However they are worded, all statements below give machine-learned estimates of the named method's results, not calculations or measurements. Some random noise has been added.

When an interface holding a sheet density of 1.2e15 Cl atoms per cm² between K(110) and MgO(110) (rock salt structure) (remark: not checked against measurements) is treated with estimated r2SCAN, the work of adhesion (energy per area to part the interface into relaxed surfaces, leaving the impurity where the energy is lower) is about 0.1 J/m².
The estimated r2SCAN number for the relaxed separation work (lower of the values for leaving the impurity on the film or on the substrate) of a film of CoAl(110) on WSi-ended W5Si3(110) (W5Si3 structure) with an amount of Cr equivalent to 0.42 ML at the interface (remark: not checked against measurements) is 3.2 J/m2.
The estimated r2SCAN result for the relaxed work of adhesion of Zr-ended ZrB2(0001) (aluminium diboride structure) covered first with Mg at a dose of 1.2e15 cm^-2 and then with Pd(111) (remark: not checked against measurements) is 2.7 J/m2.
Based on estimated r2SCAN+rVV10, the separation energy per unit area (after relaxation, impurity kept on the side that minimizes the energy) for scheelite-type BaWO4(001) coated with Tl(0001), with a sheet density of 9.5e14 Cl atoms per cm² at the boundary (remark: this method failed a lab check: a work of adhesion's change between two substrates) is estimated at about 0.2 J/m².
At the estimated r2SCAN+rVV10 level, the work of separation (relaxed separated slabs minus the joined interface, per unit area, with the impurity on its preferred side) for an interface holding Cl at an areal density of 4.3 nm^-2 between Sn(100) and YB6(111) (calcium hexaboride structure) (remark: this method has passed no lab check, and failed one on pairs that react) is 0.46 J/m².
If you need the relaxed work of adhesion for Ni(001) in contact with lithium niobate-type LiTaO3(11-20) across an interface containing N at 4.9 atoms per nm² (remark: not checked against measurements), estimated r2SCAN gives 0.8 J/m².
Method: estimated r2SCAN+rVV10; property: work of separation after relaxation; structure: ε-TaN-type TaN(10-11) coated with Os(0001), with 12.6 atoms of H per square nanometre at the boundary (remark: this method has passed no lab check, and failed one on pairs that react); value: 2.39 J/m2.
For the Nb(110)/baddeleyite-type HfO2(-111) interface with Ti at a coverage of 1 ML (remark: not checked against measurements), the relaxed work of separation (impurity left on the energetically preferred surface) at the estimated r2SCAN level of theory is 2.0 J/m².
At the estimated r2SCAN level, the relaxed work of adhesion for Zn(0001) in contact with LaScO3(100) (orthorhombic perovskite structure) across an interface containing H at a dose of 3.6e14 cm^-2 (remark: not checked against measurements) is 0.7 J/m2.
We report the estimated r2SCAN relaxed adhesion energy (work per area to split the interface, minimized over which surface keeps the impurity) for GeO2(101) (rutile structure) covered first with 13.0 atoms of H per square nanometre and then with Pt(111) (remark: not checked against measurements) as about 0.2 J/m².
Using estimated r2SCAN+rVV10, we find that the relaxed work of adhesion for Sb(0001) deposited over O at 4.1 atoms per nm² on PdCoO2(01-12) (delafossite structure) (remark: this method has passed no lab check, and failed one on pairs that react) is 1.2 J/m².
